At the ML-r2SCAN level, Mg3Ru2Al [No. 81] shows an E_form of -0.2 eV atom⁻¹.

At the ML-r²SCAN+rVV10 with HSE06 band edges level, the Ta(110)/NaF(110) interface shows a barrier height Φ_Bn of 1.9 eV.

At the ML-r²SCAN with HSE06 band edges level, nitrogen incorporated on the oxygen sublattice (NO) in dimagnesium diphosphate [No. 12] (remark: further charges may be stable) shows an acceptor level (0/-) above E_v of 2.4 eV.

At the ML-DD-r²SCANH with spin-orbit coupling level, LaMgGaTe4 [No. 62] shows an estimated energy gap of 1.6 eV.

At the ML model of the study of adsorption in HSE06 (starting from r²SCAN's structures) level, the (51-1) facet of Ni4Ag2Si7 [No. 12] shows a CO adsorption energy (HSE06) of -1.0 eV.

According to ML-r2SCAN, crystalline NbW on amorphous HfO2 (remark: a learned potential made the glass) has an unrelaxed interfacial separation energy per unit area of 3.0 J m⁻².

At the ML-r2SCAN level, a-Hf26.4In14.8O26.5N32.3 (remark: a learned potential made the glass) shows an ε(0) of 24.

At the ML-r²SCAN with HSE06's shift level, amorphous Nb81Ni19 oxynitride with 22% N (remark: a learned potential made the glass; this method failed a lab check) shows an estimated Tauc-plot optical bandgap of 3.3 eV.

According to ML-r²SCAN with HSE06 band edges, the GaN(10-10)–ZrZn2 interface (remark: this method failed a lab check) has a barrier height Φ_Bn of 0.7 eV.

According to an ML model of the study of adsorption in HSE06+D4 (starting from r²SCAN's structures), the (131) surface of Ni2Rh [Cmcm] has a HSE06-D4 adsorption energy of OH of -0.3 eV.

According to ML-r²SCAN+rVV10, the Tl(0001)/ZnAl2O4(001) interface (remark: this method failed a lab check) has an ideal work of separation (W_sep) of 0.5 J m⁻².

According to ML-r²SCAN+U and HSE06, AcFeTeO6 [No. 163] has a high-frequency dielectric constant of 3.8.

At the ML-r2SCAN level, amorphous Ta55Si45 oxynitride with 39% N (remark: a learned potential made the glass) shows a formation energy E_f of -2.1 eV atom⁻¹.

According to ML-r2SCAN, SrVGaF6 [P312] has a conduction-band effective mass of 18 m_e.

According to ML-r²SCAN with hybrid band edges, the a-Ga0.7La0.3O1.5/GaN insulator-semiconductor interface (remark: a learned potential made the glass; this method failed a lab check) has a conduction band offset (CBO, Ga0.7La0.3O1.5 minus GaN) of 1.0 eV.

According to ML-r²SCAN+rVV10 with HSE06 band edges, F-43m SiC(110) on R-3c Ba3W2O9(01-12) has a VBM of SiC relative to Ba3W2O9 of 2.6 eV.

According to ML-HSE06, a tellurium vacancy defect (VTe) in Sr5MgTe6 [No. 12] (remark: further charges may be stable) has a donor level (+/0) above E_v of 1.9 eV.

At the ML-RPBE level, the (105) facet of Rh2MnSn [No. 139] shows a H adsorption energy (RPBE) of -0.4 eV.

According to ML-r²SCAN+rVV10, Tl3Bi2Sb [P21/m] has an estimated energy gap of 0.0 eV.

At the ML-r²SCAN+U level, CaGa4SiNi6O15 [No. 14] shows an incompressibility of 179 GPa.

According to ML-r2SCAN, Ni8Rh6Zn [No. 2] has an estimated energy gap of 0.0 eV.

According to ML-r2SCAN, ZrVSi on 3C-SiC(110) has an interfacial energy γ of 2.1 J m⁻².

At the ML-r2SCAN level, YbAl3Te2Pt3Au3 [No. 189] shows an incompressibility of 104 GPa.

At the ML-r²SCAN+rVV10 level, Ag2MgCl4 [No. 227] shows an E_form of -1.3 eV atom⁻¹.

According to ML-r2SCAN, a crystalline Tc3Ta/a-ZrO2 gate stack (remark: a learned potential made the glass; this method failed a lab check) has a WF_eff of 4.0 eV.

At the ML-r2SCAN level, a-Al38.4Ba2O59.6 (remark: a learned potential made the glass) shows an ε(0) of 9.

At the ML-r²SCAN+rVV10 level, CoAl(110) on B-ended ScB2(11−21) (aluminium diboride structure) (remark: this method failed a lab check) shows an ideal work of separation (W_sep) of 4.0 J m⁻².

At the ML-r2SCAN level, Zr32Ga7Ag8Sn [P4/mcc] shows a Drude plasma frequency of 2.0 eV.

According to ML-RPBE, the (10-14) facet of Sc2SnTe [No. 166] has a *CO adsorption energy ΔE from RPBE of -0.7 eV.

At the ML-r2SCAN level, a-Al36.4La3.6O60 (remark: a learned potential made the glass) shows a formation energy E_f of -3.2 eV atom⁻¹.

According to ML-r²SCAN+rVV10 with HSE06 band edges, the Ca(001)/BaSO4(100) interface has a barrier height Φ_Bn of 1.7 eV.

According to ML-r²SCAN with HSE06 band edges, interstitial H in AgBi3O6 [P21/c] (in the growth that favours it most) (remark: further charges may be stable) has a formation energy (E_F = E_g/2) of 0.4 eV.